Estimates, from a fitted model

compound | ML-estimated band gap [eV]
Ba<sub>4</sub>Ga<sub>5</sub>CuO<sub>12</sub>: 2.8
S<sub>0.95</sub>Se<sub>0.05</sub>: 2.6
Cd<sub>3</sub>As<sub>1.76</sub>P<sub>0.24</sub>: 0.14
AgMn<sub>2</sub>InSe<sub>4</sub>: 2.1
GaTiNS<sub>2</sub>: 1.5
K<sub>2</sub>Ru<sub>0.7</sub>Ir<sub>0.3</sub>Cl<sub>6</sub>: 1.6
Cu<sub>6</sub>PO<sub>5</sub>Cl: 2.6
Ca2AsBr: 2.4
PPb0.97Ba0.03Se3: 1.9
Li3InS3: 3.6
SrHg0.1Mg0.9SnSe4: 2.0
H2Sn6O13 (space group C2/m): 3.7
RuSe<sub>1.99</sub>S<sub>0.01</sub>: 0.9
Gd<sub>2.4</sub>Tb<sub>0.6</sub>S<sub>4</sub>: 1.8
NaTi2F7: 5.1
rhombohedral YBiSe<sub>3</sub> (space group R-3m): 0.67
Na<sub>0.4</sub>Li<sub>1.6</sub>CuO<sub>2</sub>: 2.1
BaCo<sub>2</sub>SiSe<sub>4</sub>: 1.1
SnS<sub>0.03</sub>Se<sub>0.97</sub>: 0.9
cubic Sr<sub>5</sub>ZnO<sub>6</sub> (space group Fm-3m): 4.6
CuC<sub>0.952</sub>S<sub>0.952</sub>N<sub>0.9</sub>Br<sub>0.1</sub>: 3.8
K0.8Rb0.2AlSe2: 3.3
Pb<sub>0.7</sub>Se<sub>0.9</sub>Ge<sub>0.1</sub>S<sub>0.3</sub>: 1.0
Br<sub>1.4</sub>C<sub>0.6</sub>: 3.6
Rb(SbS2)2: 1.9
Hg<sub>3</sub>Sn<sub>1.74</sub>Bi<sub>1.26</sub>Se<sub>8</sub>: 1.3
Ga2Ag2Te3Se: 1.3
Hg0.05Mn0.95P4: 0.26
VPSe4 (space group P-1): 0.9
As0.05P0.95OsS: 1.4
KLaSe<sub>1.6</sub>S<sub>0.4</sub>: 3.2
HfTeS: 0.69